Predictions of a model fitted to DFT for real and hypothetical materials (not first-principles results)

ML-r2SCAN run on SrLaAg2Au2 (space group P63/mmc), Au_Ag + Ag_Au antisite pair, charge: 0 finished: total energy change on exchanging the positions of two nearby atoms = 0.07 eV
ML-r2SCAN run on Gd3Zr8ScN2O4 (space group P4mm), O_N + N_O antisite pair, charge: 0 finished: total energy change on exchanging the positions of two nearby atoms = 0.30 eV
ML-r2SCAN run on Ba2Pd4GeBi3 (space group I4/mmm), Ba and Ge on each other's sites, charge: 0 finished: total energy change on exchanging the positions of two nearby atoms = 2.20 eV
ML-r2SCAN run on PdSn2 (space group Fm-3m), Sn_Pd + Pd_Sn antisite pair, charge: 0 finished: total energy change on exchanging the positions of two nearby atoms = 1.78 eV
ML-r2SCAN run on V2Rh2Au (space group P4/mbm), Rh/V site exchange, charge: 0 finished: total energy change on exchanging the positions of two nearby atoms = 0.98 eV
ML-r2SCAN run on PdVSe4 (space group R-3m), V and Pd on each other's sites, charge: 0 finished: total energy change on exchanging the positions of two nearby atoms = 0.39 eV
ML-r2SCAN run on ScCo3B (space group Pm-3m), Co_Sc + Sc_Co antisite pair, charge: 0 finished: total energy change on exchanging the positions of two nearby atoms = 2.86 eV
ML-r2SCAN run on AuIr2S4 (space group Fd-3m), Au_Ir + Ir_Au antisite pair, charge: 0 finished: total energy change on exchanging the positions of two nearby atoms = 1.73 eV
ML-r2SCAN run on V3Ni6Al (space group P21/m), V/Ni site exchange, charge: 0 finished: total energy change on exchanging the positions of two nearby atoms = 0.43 eV
ML-r2SCAN run on Sc7Ga2Sb2 (space group Imm2), Ga_Sb + Sb_Ga antisite pair, charge: 0 finished: total energy change on exchanging the positions of two nearby atoms = 0.60 eV
ML-r2SCAN run on LiBi2VO6 (space group R3), Li and V on each other's sites, charge: 0 finished: total energy change on exchanging the positions of two nearby atoms = 1.13 eV
ML-r2SCAN run on Li3MnC (space group P4/nmm), Mn and C on each other's sites, charge: 0 finished: total energy change on exchanging the positions of two nearby atoms = 2.45 eV
ML-r2SCAN run on TaVO5 (space group P21/c), Ta/V site exchange, charge: 0 finished: total energy change on exchanging the positions of two nearby atoms = 1.58 eV
ML-r2SCAN run on CaHfSiIr2O9 (space group P3c1), Hf_Si + Si_Hf antisite pair, charge: 0 finished: total energy change on exchanging the positions of two nearby atoms = 0.76 eV
ML-r2SCAN run on SrMg2Ge2 (space group R3m), Ge_Mg + Mg_Ge antisite pair, charge: 0 finished: total energy change on exchanging the positions of two nearby atoms = 1.89 eV
ML-r2SCAN run on Ba2GaNbO6 (space group Fm-3m), Ga_Nb + Nb_Ga antisite pair, charge: 0 finished: total energy change on exchanging the positions of two nearby atoms = 0.91 eV